Predictions of a model fitted to DFT for possibly hypothetical materials (not calculations).

- Mn<sub>3</sub>Ba on top of HfO<sub>2</sub>: ML-DFT (r2SCAN) (remark: a learned potential made the glass) work of separation W<sub>sep</sub> without relaxation 2.1 J m-2